Surrogate-model predictions

Compound & Space group & Case & Functional & Remark & Transition level below conduction band (+3/+1) [eV] \\
\hline
hafnium dioxide & Pca21 & complex of a fluorine atom occupying an oxygen lattice site and a silicon atom occupying an oxygen lattice site & estimated HSE & shallow levels aren't counted & 3.33 \\